# Approximate values from a learned model for possibly hypothetical materials

With ML-HSE06 + spin-orbit coupling, we obtain for the AlGaN (Al content 75%)/In0.0625Al0.1875Ga0.75N interface grown on Al0.0625Ga0.9375N(0001) (remark: this method failed a lab check) a hole barrier from Al0.75Ga0.25N into In0.0625Al0.1875Ga0.75N of -0.38 eV.
With ML-r²SCAN, we obtain for Pd8Au2Ge (space group #143) a plasma energy ħω_p of 3.54 eV.